ML-r²SCAN + spin-orbit coupling predicts that Sc2SbS5 (Imm2, #44) has an energy separation of the spin-split valence bands of 3.34 meV. ML-r²SCAN + spin-orbit coupling gives Ba2MgWN4 (barium magnesium tungsten nitride) (Pmmn, #59) an energy separation of the spin-split valence bands of 0.00 meV. ML-r²SCAN + spin-orbit coupling gives K2Se (potassium selenide) (Pnma, #62) an energy separation of the spin-split valence bands of 0.00 meV. ML-r²SCAN + spin-orbit coupling predicts that InGaTe2Se2 (P1) has an energy separation of the spin-split valence bands of 68.13 meV. ML-r²SCAN + spin-orbit coupling gives ZnAlAsTe (R3m) an energy separation of the spin-split valence bands of 0.05 meV. ML-r²SCAN + spin-orbit coupling gives C2H6ClN5O4 (P4bm, #100) an energy separation of the spin-split valence bands of 0.00 meV. ML-r²SCAN + spin-orbit coupling gives Nb3SeBr4Cl3 (P3m1, #156) an energy separation of the spin-split valence bands of 6.82 meV. ML-r²SCAN + spin-orbit coupling gives RbK2Ca2Cl7 (Cmc21) an energy separation of the spin-split valence bands of 0.09 meV.